Estimates, from a fitted model

ML-estimated mean atomic volume [Å^3]
F6ThTi, 16.25
Sr2U0.25CuW0.75O6, 12.67
H10O2P4SnU, 13.65
As2O16Si2U5, 13.53
ThTa2Si2, 18.87
O4UZn, 12.89
Th0.15U0.85Sb, 29.7
Am2P3S10, 23.5
Ca2IN3U, 19.36
Al5FLiO12U, 10.93